Estimates only: a machine-learned model predicted what each named method would give, and no value below is a calculation or measurement. Some random noise has been added.

In ML-DFT-HSE06, the binding energy (positive if they attract) (between neutral defects) associated with N on P's site next to S on P's site in zinc-blende GaP (F-43m) is 0.7 eV.
For a complex of vanadium in an interstitial position and a vacancy on the La sublattice in rhombohedral AlLaO₃, we find the ML-DFT-HSE06 binding energy (positive if they attract) (between neutral defects) to be about 8.8 eV.
Note on an interface between VGe2 and Ge(110) containing an extra iron atom between lattice sites (remark: an idealized interface): interfacial segregation energy (energy at the preferred interface site, taking the semiconductor interior as zero) with ML-DFT-r2SCAN is -2.9 eV.
At the ML-DFT-r2SCAN level, the segregation energy (final minus initial energy as the dopant leaves the semiconductor interior for the best interface site) for TiGa3 on Si(100) with gallium at a site normally held by Si at the interface (remark: an idealized interface) is -1.3 eV.
Property: interfacial work of separation; system: a film of Pd(001) on tetragonal zirconia-structured ZrO2(101) with 5.5 carbon atoms per square nanometre at the interface (remark: not checked against measurements); ML-DFT-r2SCAN value: about 0.7 J/m^2.
Our ML-DFT-HSE06 estimate of the cumulative binding energy for the vacancy-dopant cluster P2Be2V in silicon-I (remark: all defects neutral) is 6.8 eV.
If you need the segregation energy per atom (most stable interface position minus a position inside the semiconductor) for the Sb (arsenic type)/Si(100) interface with an interstitial zinc atom (remark: an idealized interface), ML-DFT-r2SCAN gives about -1.97 eV.
The ML-DFT-r2SCAN number for the interfacial segregation energy of CoSi (FeSi type) on Si(111) with one molybdenum atom in an interstitial position at the interface (remark: an idealized interface) is about -2.3 eV.
ML-DFT-HSE06 predicts the E_bind (neutral pair from neutral constituents, energy released on pairing) for Mo on Cd's site next to interstitial Pt in zinc-blende CdTe (F-43m) to be 0.9 eV.
